According to ML-r²SCAN+rVV10, the (010) surface of Tl4Sb2Se5 (Pna21) has a surface energy of 0.30 J/m2.